Surrogate-model predictions

Os(0001) bonded to TaN-terminated Ta2N(10−11) (ε-Fe2N type)
functional: estimated r2SCAN+rVV10
remark: this method has passed no lab check, and failed one on pairs that react
work of separation: 3.81 J m-2

hexagonal Sc2O2S(0001)/rhombohedral CaSnO3(01-12) interface
functional: estimated r2SCAN+rVV10
work of separation: 1.32 J m-2

cubic Mo(100)/monoclinic Lu2Si2O7(010) interface
functional: estimated r2SCAN+rVV10
remark: this method failed a lab check: work of separation
work of separation: 1.9 J m-2

Pm-3n Nb3Pt(111) on Fd-3m HfMo2(100)
functional: estimated r2SCAN+rVV10
work of separation: 4.86 J m-2